According to ML-r2SCAN+U, caesium sulfate (Cs2SO4) (space group Pnma) has an elastic constant C13 of 18 GPa.
At the ML-r²SCAN level, Ti3MoIr2 (space group P-3m1) shows an elastic constant C13 of 145 GPa.